Predictions of a model fitted to DFT for materials that may not exist (not simulated directly):

ordered Mg0.5Cd0.5SnP2 (No. 82) was studied in ML-r2SCAN+rVV10 and r2SCAN, where its largest harvesting figure equals 0.1 GPa.
Within ML-r²SCAN, AsGePZn (No. 9) is found to have a largest harvesting figure of 0.2 GPa.